Machine-learning estimates, not calculations

Q: What does ML-r²SCAN+rVV10 give for ZrS(001) on top of Hf<sub>3</sub>Te<sub>2</sub>(001)?
A: The work of separation W<sub>sep</sub> is 0.74 J/m2.

Q: What does ML-r²SCAN+rVV10 give for Fm-3m Al(100) on Pnma SrRuO3(010)?
A: The work of separation W<sub>sep</sub> is 3.95 J/m2.

Task: estimate the ML-r²SCAN+rVV10 result for rutile-type SnO<sub>2</sub>(101) covered by Pd(111) (remark: this method failed a lab check: a work of adhesion's change between two substrates).
Answer: work of separation W<sub>sep</sub> 1.75 J/m2

Task: estimate the ML-r²SCAN+rVV10 result for antifluorite-type Na<sub>2</sub>O(111) covered by CuAu(101) (remark: this method failed a lab check: a work of adhesion's change between two substrates).
Answer: work of separation W<sub>sep</sub> 0.64 J/m2

Q: What does ML-r²SCAN+rVV10 give for P42/mnm MgH2(110) on F-43m InAs(110)?
A: The work of separation W<sub>sep</sub> is 0.77 J/m2.

Task: estimate the ML-r²SCAN+rVV10 result for Ni(001) on BaO(001) (rock salt structure) (remark: this method failed a lab check: a work of adhesion's change between two substrates).
Answer: work of separation W<sub>sep</sub> 1.13 J/m2

Task: estimate the ML-r²SCAN+rVV10 result for GaGeTe(0001) on top of KI(110).
Answer: work of separation W<sub>sep</sub> 0.17 J/m2

Task: estimate the ML-r²SCAN+rVV10 result for Fdd2 PdF4(110) on Pnma SrZnO2(001).
Answer: work of separation W<sub>sep</sub> 2.25 J/m2

Task: estimate the ML-r²SCAN+rVV10 result for cubic C(100) on top of SrMg<sub>2</sub>Sb<sub>2</sub>(10-11).
Answer: work of separation W<sub>sep</sub> 1.42 J/m2

Task: estimate the ML-r²SCAN+rVV10 result for rock salt-type KBr(001) covered by Sb(0001) (remark: this method failed a lab check: a work of adhesion's change between two substrates).
Answer: work of separation W<sub>sep</sub> 0.21 J/m2

Task: estimate the ML-r²SCAN+rVV10 result for ThOTe(001) on top of PdP<sub>2</sub>O<sub>6</sub>(010).
Answer: work of separation W<sub>sep</sub> 0.36 J/m2

Q: What does ML-r²SCAN+rVV10 give for Cu(100) on top of La<sub>3</sub>TaO<sub>7</sub>(100) (remark: this method failed a lab check: work of separation)?
A: The work of separation W<sub>sep</sub> is 0.81 J/m2.